Values estimated by a neural network for known or invented materials:

* VOI₂ bilayer: ML-r²SCAN+rVV10 (remark: this method failed a lab check) separation work 0.258 J/m²